ZnMnInS4 [Imma] / ML-HSE / predicted electronic band gap 0.00 eV
Cs2GdLuO4 [P2/m] / ML-HSE / predicted electronic band gap 3.97 eV
V2SnTe3 [P-3m1] / ML-HSE06+D3 / predicted electronic band gap 0.00 eV
La2Ag2O2WS [#99] / ML-GW (G0W0 from r2SCAN) / predicted electronic band gap 0.25 eV